Surrogate-model predictions

Calculations on a film of C40 TaGe<sub>2</sub>(0001) on bcc Cs(111) with ML-predicted r2SCAN+rVV10 yield an interfacial work of separation of 0.8 J m-2.
Calculations on Pmmn RuB2(100) on P63/mmc Co(10-11) with ML-predicted r2SCAN+rVV10 yield an interfacial work of separation of 4 J m-2.
Calculations on a film of rhombohedral PtTe(0001) on tetragonal CuAlSe<sub>2</sub>(101) with ML-predicted r2SCAN+rVV10 (remark: this method failed a lab check: work of separation) yield an interfacial work of separation of 0.4 J m-2.
Calculations on a film of cubic Ir<sub>3</sub>Ge<sub>7</sub>(100) on fcc Al(100) with ML-predicted r2SCAN+rVV10 yield an interfacial work of separation of 2.3 J m-2.
With ML-predicted r2SCAN+rVV10, we obtain for Pm-3m TmTl(110) on Pmmn Cu3Al(100) an interfacial work of separation of 2.4 J m-2.
With ML-predicted r2SCAN+rVV10, we obtain for Fm-3m Ir(100) on P42/mnm IrO2(101) an interfacial work of separation of 3.5 J m-2.
With ML-predicted r2SCAN+rVV10, we obtain for a film of tetragonal MoSi<sub>2</sub>(110) on cubic Na<sub>2</sub>S(111) (remark: this method failed a lab check: work of separation) an interfacial work of separation of 0.8 J m-2.
Calculations on a film of hexagonal Cd(10-11) on cubic TaIr<sub>3</sub>(100) with ML-predicted r2SCAN+rVV10 yield an interfacial work of separation of 3.3 J m-2.